1. Be3P2Te [P6_3/mmc]: ML-r2SCAN product of resistivity and mean free path 31.2 ×10⁻¹⁶ Ω m²
2. CrPtSe2F [P4/mmm]: ML-r2SCAN product of resistivity and mean free path 18.6 ×10⁻¹⁶ Ω m²
3. Al4LaSi3 [P-6m2]: ML-r2SCAN product of resistivity and mean free path 16.6 ×10⁻¹⁶ Ω m²
4. MgNi2Pd [P4/mmm]: ML-r2SCAN product of resistivity and mean free path 9.6 ×10⁻¹⁶ Ω m²